Rough figures, taken from calculations and perturbed at random

Calculations on Te on As's site next to interstitial H in zinc-blende AlAs (space group F-43m) with approximate HSE yield a binding energy of the complex (isolated defects minus complex) for (Te$_{\mathrm{As}}$–H$_{\mathrm{i}}$)$^{0}$ formed from Te$_{\mathrm{As}}^{+1}$ + H$_{\mathrm{i}}^{-1}$ of 0.79 eV.
Calculations on the (Nb$_{\mathrm{Sn}}$ + v$_{\mathrm{Sn}}$) complex in rutile O$_2$Sn (space group No. 136) with approximate HSE (remark: Nb_Sn–v_Sn can rearrange into a lower defect; v_Sn can rearrange into a lower defect) yield a binding energy of the complex (isolated defects minus complex) for (Nb$_{\mathrm{Sn}}$–v$_{\mathrm{Sn}}$)$^{-2}$ formed from Nb$_{\mathrm{Sn}}^{+1}$ + v$_{\mathrm{Sn}}^{-3}$ of 2.95 eV.
Calculations on a vacancy of Ca next to interstitial H in CaF2 (space group Fm-3m) with approximate HSE (remark: v_Ca–H_i(-3) may not be converged) yield a binding energy of the complex (isolated defects minus complex) for (v$_{\mathrm{Ca}}$–H$_{\mathrm{i}}$)$^{-3}$ formed from v$_{\mathrm{Ca}}^{-2}$ + H$_{\mathrm{i}}^{-1}$ of -0.85 eV.
With approximate HSE, we obtain for the (Ga$_{\mathrm{Al}}$ + N$_{\mathrm{O}}$) complex in α-Al$_2$O$_3$ (space group No. 167) (remark: Ga_Al–N_O(+4) may not be converged; N_O(+4) may not be converged) a binding energy of the complex (isolated defects minus complex) for (Ga$_{\mathrm{Al}}$–N$_{\mathrm{O}}$)$^{+4}$ formed from Ga$_{\mathrm{Al}}^{0}$ + N$_{\mathrm{O}}^{+4}$ of 0.4 eV.